Learned estimates of DFT results for materials that may not exist (not calculations):

WSi2 on AlGaAs2(001) by ML-r2SCAN → interfacial energy 2.10 J/m^2
IrCuZn6 [P4/mmm], neutral Zn vacancy, Zn-rich by ML-r2SCAN → defect formation energy 0.47 eV
tetragonal ZnGeP2 (110) on top of TiO2 (110) [P42/mnm] by ML-r2SCAN+rVV10 (remark: this method failed a lab check) → W_sep 0.62 J/m^2
In0.8125Al0.1875As0.5P0.5/GaAs1−xSbx (x = 0.5) heterojunction on a (001) InAs substrate by ML-HSE06+SOC (remark: this method failed a lab check) → ΔEv (In0.8125Al0.1875As0.5P0.5 relative to GaAs0.5Sb0.5) -0.60 eV
Bi6UO12 [Cmm2] by ML-r2SCAN, quasi-harmonic to first order → mean linear thermal expansion coefficient at 300 K from r2SCAN 10.4 ×10⁻⁶ K⁻¹
monolayer PtS2 on CoSi2(110) by ML-r2SCAN+rVV10 → energy per unit area to separate the interface into unrelaxed slabs 1.09 J/m^2
orthorhombic CsHoCdTe3 [#63], substitutional thorium on the holmium site (Th_Ho), in the growth that favours it most by ML-r2SCAN+rVV10 with HSE06 band edges (remark: further charges may be stable) → energy of defect formation with the Fermi level at the gap centre 0.19 eV
In0.75Al0.25As0.625P0.375/AlP heterojunction on a (001) InP substrate by ML-HSE06+SOC (remark: this method failed a lab check) → ΔEc (AlP relative to In0.75Al0.25As0.625P0.375) -0.08 eV
rhombohedral LaScSb4Zn2 [#166] by ML-r2SCAN → predicted band gap 0.00 eV
amorphous Mg31As29Y26Al14 oxide by ML-r2SCAN (remark: a learned potential made the glass) → formation energy per atom -2.91 eV per atom
Hf3Si2 on 3C-SiC (110) by ML-r2SCAN with HSE06 band edges (remark: this method failed a lab check) → Ec − EF at the interface 0.47 eV
monoclinic K2Ba2O3(100) surface [#14] by ML-r2SCAN → γ_surf 0.31 J/m^2
orthorhombic ZnSiN2 (100)/tetragonal CuInS2 (101) interface, fit 2 by ML-r2SCAN+rVV10 with HSE06 band edges → ΔEv (ZnSiN2 relative to CuInS2) -1.41 eV
In0.375Al0.25Ga0.375As0.375Sb0.625/Al0.5Ga0.5As0.3125Sb0.6875 heterojunction on a (001) InAs substrate by ML-HSE06+SOC (remark: this method failed a lab check) → ΔEc (Al0.5Ga0.5As0.3125Sb0.6875 relative to In0.375Al0.25Ga0.375As0.375Sb0.625) 0.39 eV
trigonal Ca3N [#164] by ML-r2SCAN → heat of formation -0.68 eV per atom
Zn0.875Mg0.125Se0.9375Te0.0625/Ge heterojunction on a (001) Ge substrate by ML-HSE06+SOC (remark: this method failed a lab check) → ΔEv (Zn0.875Mg0.125Se0.9375Te0.0625 relative to Ge) -1.41 eV